{"formula": "InGa3O6", "sg": "P-1", "case": "Si_Ga, defect formation energy minimized over growth conditions", "xc": "ML-r2SCAN with HSE06 band edges", "remark": "further charges may be stable", "E_f(q = +1, EF = E_VBM) [eV]": -3.0}
{"formula": "Ag2GaInTe4", "sg": "I-4", "case": "Tm on Ga's site, in the growth that favours it most", "xc": "ML-r2SCAN+rVV10 with HSE06 band edges", "remark": "further charges may be stable", "E_f(q = +1, EF = E_VBM) [eV]": 1.7}
{"formula": "MgTeO4", "sg": "P21/c", "case": "interstitial H, in the growth that favours it most", "xc": "ML-r2SCAN with HSE06 band edges", "remark": "further charges may be stable", "E_f(q = +1, EF = E_VBM) [eV]": -1.8}
{"formula": "MgAs4", "sg": "P4_12_12", "case": "Se_As, defect formation energy minimized over growth conditions", "xc": "ML-r2SCAN with HSE06 band edges", "remark": "further charges may be stable", "E_f(q = +1, EF = E_VBM) [eV]": 0.5}
{"formula": "MgZnTe2", "sg": "P3m1", "case": "Zn_Te, defect formation energy minimized over growth conditions", "xc": "ML-r2SCAN+rVV10 with HSE06 band edges", "remark": "further charges may be stable", "E_f(q = +1, EF = E_VBM) [eV]": 1.6}
{"formula": "La3Mo4O16F", "sg": "P-1", "case": "S on F's site, in the growth that favours it most", "xc": "ML-r2SCAN with HSE06 band edges", "remark": "further charges may be stable", "E_f(q = +1, EF = E_VBM) [eV]": -0.6}
{"formula": "CdAlPTe", "sg": "R3m", "case": "O_P, defect formation energy minimized over growth conditions", "xc": "ML-r2SCAN+rVV10 with HSE06 band edges", "remark": "further charges may be stable", "E_f(q = +1, EF = E_VBM) [eV]": 2.4}
{"formula": "PtS", "sg": "P4_2/m", "case": "H_i, defect formation energy minimized over growth conditions", "xc": "ML-r2SCAN with HSE06 band edges", "remark": "further charges may be stable", "E_f(q = +1, EF = E_VBM) [eV]": 0.0}